Estimates for ideal, clean interfaces

[estimated r²SCAN+rVV10] P-3m1 Mg3Sb2(0001) on P-1 Fe3Al2Si3(001): work per unit area to separate the interface into two free surfaces = 2.05 J m-2
[estimated r²SCAN+rVV10] Fm-3m Co(100) on Im-3m Na(111): work per unit area to separate the interface into two free surfaces = 1.42 J m-2